Estimates, from a fitted model

Columns: ML-estimated fundamental gap [electron volts]; ML-estimated total thermal conductivity [W/mK]
LiIn0.95Ga0.05Te2: 1.80 2.79
Zn2N0.8C0.2Br: 3.10 2.56
AgScW4O10: 1.36 3.90
SrNdAlO4: 5.47 3.35
Tb4SbGaSe9: 1.51 0.63
LaNa2.85K0.15Fe4O12: 0.61 3.70
Si0.98V0.02O2: 4.64 6.3
CsBiSe2O8: 3.49 1.01